Estimates for ideal, clean interfaces

With ML-predicted r2SCAN+rVV10, we obtain for Fm-3m Ca(100) on I41/a SrWO4(101) (remark: this method failed a lab check: work of separation) an ideal work of separation of 0.81 J/m^2. With ML-predicted r2SCAN+rVV10, we obtain for CuMnAs(001)/Bi2Ti4O11(100) (remark: this method failed a lab check: work of separation) an ideal work of separation of 0.82 J/m^2.